SmH3O4GeZn (space group R-3) by ML-r2SCAN+rVV10 (remark: 4f levels left out) -> pressure coefficient of the band gap dE_g/dP 13 meV/GPa
MoTl2AlO6 (space group C2/c) by ML-r2SCAN+U -> pressure coefficient of the band gap dE_g/dP -8 meV/GPa
Fe2NaRb3Si2O8 (space group C2/c) by ML-r2SCAN+U -> pressure coefficient of the band gap dE_g/dP 44 meV/GPa
Ra2Ta2O7 (space group C2/m) by ML-r2SCAN meta-GGA -> pressure coefficient of the band gap dE_g/dP 39 meV/GPa
Ca5Sb2OS (space group P4/mmm) by ML-r2SCAN+rVV10 -> pressure coefficient of the band gap dE_g/dP -39 meV/GPa
RhMn2SbO6 (space group P2_1/c) by ML-r2SCAN meta-GGA -> pressure coefficient of the band gap dE_g/dP 14 meV/GPa
C20H14BN (space group P21) by ML-r2SCAN+rVV10 -> pressure coefficient of the band gap dE_g/dP -119 meV/GPa
HgBaPF (space group P4/nmm) by ML-r2SCAN meta-GGA -> pressure coefficient of the band gap dE_g/dP 2 meV/GPa